ML estimates for possibly hypothetical materials:

With ML-r2SCAN+rVV10, we obtain for Fm-3m PbF2(111) on Fm-3m KF(100) (remark: this method failed a lab check) a work of separation of 0.4 J/m².
With ML-r2SCAN+rVV10, we obtain for NaHoS2(10-14) grown on SrAu2O4(112) (remark: this method failed a lab check) a work of separation of 1.6 J/m².
Calculations on NdHg(110) grown on CoAl(110) with ML-r2SCAN+rVV10 (remark: this method failed a lab check) yield a work of separation of 2.8 J/m².
Calculations on ErAs(100) grown on Ge4As2Te7(0001) with ML-r2SCAN+rVV10 (remark: this method failed a lab check) yield a work of separation of 0.5 J/m².
With ML-r2SCAN+rVV10, we obtain for orthorhombic BiVO4(010) grown on BaAgP(11-20) (remark: this method failed a lab check) a work of separation of 0.9 J/m².
With ML-r2SCAN+rVV10, we obtain for Li(110) grown on Th(100) (remark: this method failed a lab check) a work of separation of 1.4 J/m².
With ML-r2SCAN+rVV10, we obtain for Sb2Te(0001) grown on MgGeO3(110) (remark: this method failed a lab check) a work of separation of 0.3 J/m².
Calculations on α-W(110) grown on GaGeTe(0001), fit 2 with ML-r2SCAN+rVV10 (remark: this method failed a lab check) yield a work of separation of 1.2 J/m².
Calculations on SrPd2(100) grown on monoclinic MoO2(100), fit 3 with ML-r2SCAN+rVV10 (remark: this method failed a lab check) yield a work of separation of 1.8 J/m².
Calculations on Pm-3n Mo3Si(111) on P-3m1 CaMg2Bi2(10-11) with ML-r2SCAN+rVV10 (remark: this method failed a lab check) yield a work of separation of 2.2 J/m².
With ML-r2SCAN+rVV10, we obtain for TiW(110) [bcc (110)] grown on AuZn(100) (remark: this method failed a lab check) a work of separation of 3.8 J/m².
Calculations on Na2HgO2(001) grown on Nb(110) with ML-r2SCAN+rVV10 (remark: this method failed a lab check) yield a work of separation of 3.3 J/m².